Machine-learning estimates, not calculations

ML-predicted r²SCAN+rVV10 predicts that tetragonal molybdenum dioxide (001) with a tetragonal TaNi2 (001) overlayer has an interface separation energy of 2.26 J/m2.
ML-predicted r²SCAN+rVV10 predicts that CuPd (110) on magnesium aluminate (001) (remark: this method failed a lab check: a work of adhesion's change between two substrates) has a work of interfacial separation per unit area of 0.93 J/m2.
ML-predicted r²SCAN+rVV10 predicts that P4/mmm TiAl(110) on Pm-3m SrMnO3(110) (remark: this method failed a lab check: work of separation) has an interface separation energy of 3 J/m2.
ML-predicted r²SCAN+rVV10 predicts that hexagonal tungsten diselenide (0001) with an orthorhombic iridium monosilicide (101) overlayer (remark: this method failed a lab check: work of separation) has an interface separation energy of 0.45 J/m2.
ML-predicted r²SCAN+rVV10 predicts that orthorhombic strontium pyrotantalate (010) with a tetragonal indium (110) overlayer (remark: this method failed a lab check: work of separation) has an interface separation energy of 0.44 J/m2.
ML-predicted r²SCAN+rVV10 predicts that monoclinic dicopper tin trisulfide (010) with a cubic niobium (110) overlayer (remark: this method failed a lab check: work of separation) has an interface separation energy of 3.29 J/m2.
ML-predicted r²SCAN+rVV10 gives cubic Nb3Al2C (100) with a tetragonal iron platinum (001) overlayer an interface separation energy of 4.29 J/m2.
ML-predicted r²SCAN+rVV10 gives rhombohedral SrSn2As2 (0001) with a tetragonal HfSiS (001) overlayer an interface separation energy of 0.45 J/m2.
ML-predicted r²SCAN+rVV10 gives tetragonal Ba2OTe (001) with an orthorhombic Cu3Al (001) overlayer (remark: this method failed a lab check: work of separation) an interface separation energy of 0.75 J/m2.
ML-predicted r²SCAN+rVV10 gives tetragonal titanium aluminide (001) with an orthorhombic hafnium pentatelluride (010) overlayer an interface separation energy of 2.37 J/m2.
ML-predicted r²SCAN+rVV10 predicts that C2/m TaSb2(001) on Fm-3m NaCl(100) (remark: this method failed a lab check: work of separation) has an interface separation energy of 0.24 J/m2.
ML-predicted r²SCAN+rVV10 gives tetragonal BaZrN2 (001) with a cubic lithium zinc phosphide (110) overlayer an interface separation energy of 0.72 J/m2.
ML-predicted r²SCAN+rVV10 predicts that P-3m1 Ti2O(0001) on Pnma HfSi(110) has an interface separation energy of 3.48 J/m2.
ML-predicted r²SCAN+rVV10 predicts that hexagonal potassium phosphide (10-10) with a tetragonal tetrapalladium sulfide (100) overlayer (remark: this method failed a lab check: work of separation) has an interface separation energy of 1.52 J/m2.
ML-predicted r²SCAN+rVV10 predicts that P-3m1 Ta2C(0001) on P-6m2 NbN(10-11) has an interface separation energy of 4.62 J/m2.
ML-predicted r²SCAN+rVV10 gives rhombohedral aluminum carbide (0001) with an orthorhombic Pd3S (001) overlayer (remark: this method failed a lab check: work of separation) an interface separation energy of 1.79 J/m2.
ML-predicted r²SCAN+rVV10 gives Pm-3m NbIr3(100) on P63/mmc Na3Sb(0001) (remark: this method failed a lab check: work of separation) an interface separation energy of 1.69 J/m2.
ML-predicted r²SCAN+rVV10 gives hexagonal ytterbium disilicide (10-11) with a hexagonal titanium diboride (0001) overlayer an interface separation energy of 3.78 J/m2.
ML-predicted r²SCAN+rVV10 predicts that niobium (110) on lanthanum oxyorthosilicate (−101) (remark: this method failed a lab check: a work of adhesion's change between two substrates) has a work of interfacial separation per unit area of 1.42 J/m2.
ML-predicted r²SCAN+rVV10 predicts that tantalum (110) on MgB-terminated magnesium diboride (10−14) (remark: this method has passed no lab check, and failed one on pairs that react) has a work of interfacial separation per unit area of 3.4 J/m2.
ML-predicted r²SCAN+rVV10 predicts that iridium (001) on B-terminated aluminum diboride (0001) (remark: this method has passed no lab check, and failed one on pairs that react) has a work of interfacial separation per unit area of 4.55 J/m2.
ML-predicted r²SCAN+rVV10 gives trigonal Cs2PtC2 (10-10) with a monoclinic hafnium trisulfide (001) overlayer an interface separation energy of 0.38 J/m2.
ML-predicted r²SCAN+rVV10 gives orthorhombic potassium peroxide (111) with a rhombohedral KNdTe2 (0001) overlayer an interface separation energy of 0.75 J/m2.
ML-predicted r²SCAN+rVV10 predicts that Im-3m Ta(110) on I4/mcm CuAl2(101) has an interface separation energy of 3.75 J/m2.
ML-predicted r²SCAN+rVV10 predicts that cubic scandium arsenide (100) with a cubic Pd13Te3 (100) overlayer has an interface separation energy of 2.21 J/m2.
ML-predicted r²SCAN+rVV10 gives nickel (001) on B-terminated molybdenum diboride (0001) (remark: this method has passed no lab check, and failed one on pairs that react) a work of interfacial separation per unit area of 4.83 J/m2.
ML-predicted r²SCAN+rVV10 predicts that cubic beryllium selenide (110) with a trigonal strontium metaantimonate (10-12) overlayer has an interface separation energy of 1.3 J/m2.
ML-predicted r²SCAN+rVV10 predicts that Pm-3m Ni3Ge(111) on F-43m NiMnSb(100) has an interface separation energy of 3.11 J/m2.
ML-predicted r²SCAN+rVV10 gives I4/mmm Pt2Si(112) on P63/mmc Ta2AlC(0001) an interface separation energy of 4.72 J/m2.
ML-predicted r²SCAN+rVV10 predicts that cubic PdCu3 (100) with a cubic nickel disilicide (110) overlayer has an interface separation energy of 3.18 J/m2.
ML-predicted r²SCAN+rVV10 predicts that Fm-3m Cs2SnCl6(100) on Fd-3m La2Sn2O7(100) has an interface separation energy of 0.55 J/m2.
ML-predicted r²SCAN+rVV10 predicts that Pm-3m TbZn(110) on Pm-3m NiAl(110) has an interface separation energy of 2.63 J/m2.